Sr$_{0.5}$Pb$_{0.5}$HfO$_{3}$/Ca$_{0.5}$Pb$_{0.5}$SnO$_{3}$ heterostructure (substrate: PbSnO$_{3}$(001))
functional: an ML model of a dielectric-dependent hybrid + SOC
remark: this method failed a lab check
valence band offset (Sr$_{0.5}$Pb$_{0.5}$HfO$_{3}$ relative to Ca$_{0.5}$Pb$_{0.5}$SnO$_{3}$): 0.21 eV

β-Al1.25In0.5Ga0.25O3/β-AlIn0.25Ga0.75O3 on β-Ga2O3(001)
functional: an ML model of a dielectric-dependent hybrid + SOC
remark: this method failed a lab check
valence band offset (β-Al$_{1.25}$In$_{0.5}$Ga$_{0.25}$O$_{3}$ relative to β-AlIn$_{0.25}$Ga$_{0.75}$O$_{3}$): 0.03 eV

β-Al$_{0.5}$Ga$_{1.5}$O$_{3}$/β-AlIn$_{0.5}$Ga$_{0.5}$O$_{3}$ heterostructure (substrate: β-Ga$_{2}$O$_{3}$(010))
functional: an ML model of a dielectric-dependent hybrid + SOC
remark: this method failed a lab check
valence band offset (β-Al$_{0.5}$Ga$_{1.5}$O$_{3}$ relative to β-AlIn$_{0.5}$Ga$_{0.5}$O$_{3}$): 0.12 eV

SrZrO$_{3}$/KTaO$_{3}$ heterostructure (substrate: BiScO$_{3}$(001))
functional: an ML model of a dielectric-dependent hybrid + SOC
remark: this method failed a lab check
valence band offset (SrZrO$_{3}$ relative to KTaO$_{3}$): -0.39 eV

KNbO$_{3}$/CaTiO$_{3}$ heterostructure (substrate: CaHfO$_{3}$(001))
functional: an ML model of a dielectric-dependent hybrid + SOC
remark: this method failed a lab check
valence band offset (KNbO$_{3}$ relative to CaTiO$_{3}$): 0.05 eV

LaAl0.5Sc0.5O3/PbZr0.5Hf0.5O3 on PbSnO3(001)
functional: an ML model of a dielectric-dependent hybrid + SOC
remark: this method failed a lab check
valence band offset (LaAl$_{0.5}$Sc$_{0.5}$O$_{3}$ relative to PbZr$_{0.5}$Hf$_{0.5}$O$_{3}$): -0.88 eV

β-Al$_{1.5}$Ga$_{0.5}$O$_{3}$/β-Al$_{0.75}$Ga$_{1.25}$O$_{3}$ heterostructure (substrate: β-Ga$_{2}$O$_{3}$(001))
functional: an ML model of a dielectric-dependent hybrid + SOC
remark: this method failed a lab check
valence band offset (β-Al$_{1.5}$Ga$_{0.5}$O$_{3}$ relative to β-Al$_{0.75}$Ga$_{1.25}$O$_{3}$): -0.22 eV

PbTiO$_{3}$/Ba$_{0.5}$Pb$_{0.5}$ZrO$_{3}$ heterostructure (substrate: BaSnO$_{3}$(001))
functional: an ML model of a dielectric-dependent hybrid + SOC
remark: this method failed a lab check
valence band offset (PbTiO$_{3}$ relative to Ba$_{0.5}$Pb$_{0.5}$ZrO$_{3}$): 0.46 eV

β-Al$_{1.25}$In$_{0.25}$Ga$_{0.5}$O$_{3}$/β-Al$_{0.5}$In$_{0.25}$Ga$_{1.25}$O$_{3}$ heterostructure (substrate: β-Al$_{1.5}$In$_{0.5}$O$_{3}$($\bar{2}$01))
functional: an ML model of a dielectric-dependent hybrid + SOC
remark: this method failed a lab check
valence band offset (β-Al$_{1.25}$In$_{0.25}$Ga$_{0.5}$O$_{3}$ relative to β-Al$_{0.5}$In$_{0.25}$Ga$_{1.25}$O$_{3}$): -0.29 eV

NaTaO$_{3}$/Sr$_{0.5}$Pb$_{0.5}$TiO$_{3}$ heterostructure (substrate: PbTiO$_{3}$(001))
functional: an ML model of a dielectric-dependent hybrid + SOC
remark: this method failed a lab check
valence band offset (NaTaO$_{3}$ relative to Sr$_{0.5}$Pb$_{0.5}$TiO$_{3}$): -1.28 eV

β-Al$_{0.75}$Ga$_{1.25}$O$_{3}$/β-In$_{0.25}$Ga$_{1.75}$O$_{3}$ heterostructure (substrate: β-Al$_{0.5}$In$_{0.25}$Ga$_{1.25}$O$_{3}$(001))
functional: an ML model of a dielectric-dependent hybrid + SOC
remark: this method failed a lab check
valence band offset (β-Al$_{0.75}$Ga$_{1.25}$O$_{3}$ relative to β-In$_{0.25}$Ga$_{1.75}$O$_{3}$): -0.03 eV

LaAl0.5Sc0.5O3/YScO3 on LaScO3(001)
functional: an ML model of a dielectric-dependent hybrid + SOC
remark: this method failed a lab check
valence band offset (LaAl$_{0.5}$Sc$_{0.5}$O$_{3}$ relative to YScO$_{3}$): -0.07 eV

KNbO$_{3}$/PbSnO$_{3}$ heterostructure (substrate: KTaO$_{3}$(001))
functional: an ML model of a dielectric-dependent hybrid + SOC
remark: this method failed a lab check
valence band offset (KNbO$_{3}$ relative to PbSnO$_{3}$): -0.40 eV

K$_{0.5}$Ag$_{0.5}$NbO$_{3}$/LaScO$_{3}$ heterostructure (substrate: KTaO$_{3}$(001))
functional: an ML model of a dielectric-dependent hybrid + SOC
remark: this method failed a lab check
valence band offset (K$_{0.5}$Ag$_{0.5}$NbO$_{3}$ relative to LaScO$_{3}$): 0.36 eV

β-Al1.25In0.5Ga0.25O3/β-Al1.5In0.25Ga0.25O3 on β-Al1.25In0.25Ga0.5O3(010)
functional: an ML model of a dielectric-dependent hybrid + SOC
remark: this method failed a lab check
valence band offset (β-Al$_{1.25}$In$_{0.5}$Ga$_{0.25}$O$_{3}$ relative to β-Al$_{1.5}$In$_{0.25}$Ga$_{0.25}$O$_{3}$): 0.08 eV

β-In$_{0.25}$Ga$_{1.75}$O$_{3}$/β-Al$_{1.25}$In$_{0.5}$Ga$_{0.25}$O$_{3}$ heterostructure (substrate: β-Al$_{0.25}$In$_{0.25}$Ga$_{1.5}$O$_{3}$(010))
functional: an ML model of a dielectric-dependent hybrid + SOC
remark: this method failed a lab check
valence band offset (β-In$_{0.25}$Ga$_{1.75}$O$_{3}$ relative to β-Al$_{1.25}$In$_{0.5}$Ga$_{0.25}$O$_{3}$): 0.12 eV

CaZrO$_{3}$/PbTiO$_{3}$ heterostructure (substrate: NdGaO$_{3}$(001))
functional: an ML model of a dielectric-dependent hybrid + SOC
remark: this method failed a lab check
valence band offset (CaZrO$_{3}$ relative to PbTiO$_{3}$): -1.59 eV

LaAl0.25Y0.75O3/BiLuO3 on La0.5Bi0.5InO3(001)
functional: an ML model of a dielectric-dependent hybrid + SOC
remark: this method failed a lab check
valence band offset (LaAl$_{0.25}$Y$_{0.75}$O$_{3}$ relative to BiLuO$_{3}$): -0.85 eV

Ba$_{0.5}$Sr$_{0.5}$TiO$_{3}$/CaTiO$_{3}$ heterostructure (substrate: K$_{0.5}$Ag$_{0.5}$TaO$_{3}$(001))
functional: an ML model of a dielectric-dependent hybrid + SOC
remark: this method failed a lab check
valence band offset (Ba$_{0.5}$Sr$_{0.5}$TiO$_{3}$ relative to CaTiO$_{3}$): 0.23 eV

NaTaO$_{3}$/Ca$_{0.5}$Pb$_{0.5}$SnO$_{3}$ heterostructure (substrate: SrZr$_{0.25}$Hf$_{0.75}$O$_{3}$(001))
functional: an ML model of a dielectric-dependent hybrid + SOC
remark: this method failed a lab check
valence band offset (NaTaO$_{3}$ relative to Ca$_{0.5}$Pb$_{0.5}$SnO$_{3}$): -0.50 eV

KTaO$_{3}$/Ba$_{0.5}$Ca$_{0.5}$Sn$_{0.75}$Ti$_{0.25}$O$_{3}$ heterostructure (substrate: KTa$_{0.5}$Nb$_{0.5}$O$_{3}$(001))
functional: an ML model of a dielectric-dependent hybrid + SOC
remark: this method failed a lab check
valence band offset (KTaO$_{3}$ relative to Ba$_{0.5}$Ca$_{0.5}$Sn$_{0.75}$Ti$_{0.25}$O$_{3}$): 0.25 eV

β-Al$_{0.75}$Ga$_{1.25}$O$_{3}$/β-Lu$_{1.25}$In$_{0.5}$Ga$_{0.25}$O$_{3}$ heterostructure (substrate: β-Al$_{0.25}$Ga$_{1.75}$O$_{3}$($\bar{2}$01))
functional: an ML model of a dielectric-dependent hybrid + SOC
remark: this method failed a lab check
valence band offset (β-Al$_{0.75}$Ga$_{1.25}$O$_{3}$ relative to β-Lu$_{1.25}$In$_{0.5}$Ga$_{0.25}$O$_{3}$): -0.88 eV

PbTi0.25Ge0.75O3/Ba0.5Sr0.5Ti0.25Ge0.75O3 on SrTiO3(001)
functional: an ML model of a dielectric-dependent hybrid + SOC
remark: this method failed a lab check
valence band offset (PbTi$_{0.25}$Ge$_{0.75}$O$_{3}$ relative to Ba$_{0.5}$Sr$_{0.5}$Ti$_{0.25}$Ge$_{0.75}$O$_{3}$): 0.83 eV

AgNbO3/LaGaO3 on La0.5Bi0.5GaO3(001)
functional: an ML model of a dielectric-dependent hybrid + SOC
remark: this method failed a lab check
valence band offset (AgNbO$_{3}$ relative to LaGaO$_{3}$): 1.04 eV

Ba0.5Sr0.5ZrO3/YScO3 on SrZrO3(001)
functional: an ML model of a dielectric-dependent hybrid + SOC
remark: this method failed a lab check
valence band offset (Ba$_{0.5}$Sr$_{0.5}$ZrO$_{3}$ relative to YScO$_{3}$): -0.57 eV

β-In$_{0.25}$Ga$_{1.75}$O$_{3}$/β-Al$_{1.25}$Ga$_{0.75}$O$_{3}$ heterostructure (substrate: β-AlIn$_{0.5}$Ga$_{0.5}$O$_{3}$(001))
functional: an ML model of a dielectric-dependent hybrid + SOC
remark: this method failed a lab check
valence band offset (β-In$_{0.25}$Ga$_{1.75}$O$_{3}$ relative to β-Al$_{1.25}$Ga$_{0.75}$O$_{3}$): 0.16 eV

PbZr$_{0.25}$Sn$_{0.75}$O$_{3}$/CaHf$_{0.25}$Ti$_{0.75}$O$_{3}$ heterostructure (substrate: GdScO$_{3}$(001))
functional: an ML model of a dielectric-dependent hybrid + SOC
remark: this method failed a lab check
valence band offset (PbZr$_{0.25}$Sn$_{0.75}$O$_{3}$ relative to CaHf$_{0.25}$Ti$_{0.75}$O$_{3}$): 0.67 eV

CaSnO$_{3}$/PbHfO$_{3}$ heterostructure (substrate: BaTiO$_{3}$(001))
functional: an ML model of a dielectric-dependent hybrid + SOC
remark: this method failed a lab check
valence band offset (CaSnO$_{3}$ relative to PbHfO$_{3}$): -1.47 eV

K$_{0.5}$Na$_{0.5}$NbO$_{3}$/K$_{0.5}$Na$_{0.5}$Nb$_{0.5}$Sb$_{0.5}$O$_{3}$ heterostructure (substrate: BaTiO$_{3}$(001))
functional: an ML model of a dielectric-dependent hybrid + SOC
remark: this method failed a lab check
valence band offset (K$_{0.5}$Na$_{0.5}$NbO$_{3}$ relative to K$_{0.5}$Na$_{0.5}$Nb$_{0.5}$Sb$_{0.5}$O$_{3}$): 0.44 eV

β-Al0.5In0.5GaO3/β-Ga2O3 on β-Al2O3(−201)
functional: an ML model of a dielectric-dependent hybrid + SOC
remark: this method failed a lab check
valence band offset (β-Al$_{0.5}$In$_{0.5}$GaO$_{3}$ relative to β-Ga$_{2}$O$_{3}$): 0.49 eV

β-Ga$_{2}$O$_{3}$/β-Al$_{1.25}$Ga$_{0.75}$O$_{3}$ heterostructure (substrate: β-Ga$_{2}$O$_{3}$(001))
functional: an ML model of a dielectric-dependent hybrid + SOC
remark: this method failed a lab check
valence band offset (β-Ga$_{2}$O$_{3}$ relative to β-Al$_{1.25}$Ga$_{0.75}$O$_{3}$): 0.19 eV

β-In$_{0.5}$Ga$_{1.5}$O$_{3}$/β-Ga$_{2}$O$_{3}$ heterostructure (substrate: β-Ga$_{2}$O$_{3}$($\bar{2}$01))
functional: an ML model of a dielectric-dependent hybrid + SOC
remark: this method failed a lab check
valence band offset (β-In$_{0.5}$Ga$_{1.5}$O$_{3}$ relative to β-Ga$_{2}$O$_{3}$): 0.31 eV